A fitted model's guesses:

Calculations on Na(110) on ZrO2(001) (baddeleyite structure) with ML-r²SCAN+rVV10 (remark: this method failed a lab check) yield a work of separation of 0.85 J m-2.
With ML-r²SCAN+rVV10, we obtain for AgMg (110) bonded to HfSi2 (101) (remark: this method failed a lab check) a work of separation of 1.99 J m-2.
With ML-r²SCAN+rVV10, we obtain for TiAl (101) bonded to TeO2 (100) (remark: this method failed a lab check) a work of separation of 4.61 J m-2.
Calculations on CuZn (110) bonded to Pd-terminated PdCoO2 (0001) with ML-r²SCAN+rVV10 (remark: this method failed a lab check) yield a work of separation of 4.42 J m-2.
With ML-r²SCAN+rVV10, we obtain for Co (0001) bonded to Al-terminated Ti3AlC2 (0001) (remark: this method failed a lab check) a work of separation of 3.85 J m-2.
Calculations on TiAl(101) on BaF2(111) (fluorite structure) with ML-r²SCAN+rVV10 (remark: this method failed a lab check) yield a work of separation of 0.67 J m-2.
Calculations on Na(110) on Si-ended La2SiO5(010) (X1 oxyorthosilicate structure) with ML-r²SCAN+rVV10 (remark: this method failed a lab check) yield a work of separation of 0.55 J m-2.
Calculations on Re(0001) on CuAlO2(01−12) (delafossite structure) with ML-r²SCAN+rVV10 (remark: this method failed a lab check) yield a work of separation of 1.62 J m-2.
Calculations on Y (0001) bonded to La-terminated La2SiO5 (010) with ML-r²SCAN+rVV10 (remark: this method failed a lab check) yield a work of separation of 1.51 J m-2.
Calculations on Sr (111) bonded to MgO (110) with ML-r²SCAN+rVV10 (remark: this method failed a lab check) yield a work of separation of 1.54 J m-2.
Calculations on Bi(0001) on VC(110) (rock salt structure) with ML-r²SCAN+rVV10 (remark: this method failed a lab check) yield a work of separation of 1.52 J m-2.
With ML-r²SCAN+rVV10, we obtain for K (110) bonded to rutile-structured TiO2 (100) (remark: this method failed a lab check) a work of separation of 0.93 J m-2.
With ML-r²SCAN+rVV10, we obtain for Pd(001) on Ni2Si(101) (Co2Si structure) (remark: this method failed a lab check) a work of separation of 4.02 J m-2.
Calculations on Pt(111) on S-ended Ti2SC(0001) (211 MAX structure) with ML-r²SCAN+rVV10 (remark: this method failed a lab check) yield a work of separation of 1.95 J m-2.
Calculations on Pd (111) bonded to Ta-terminated TaB2 (0001) with ML-r²SCAN+rVV10 (remark: this method failed a lab check) yield a work of separation of 5.62 J m-2.
Calculations on Mo (110) bonded to ZnO (11−20) with ML-r²SCAN+rVV10 (remark: this method failed a lab check) yield a work of separation of 2.34 J m-2.